Values estimated by a neural network (not simulated directly)

ML-DFT-r2SCAN run on UIrSb5 (#123) finished: interband ε2 (3 eV) = 19.6
ML-DFT-r2SCAN run on La2RhPt3Bi4 (P-4m2) finished: interband ε2 (3 eV) = 12.1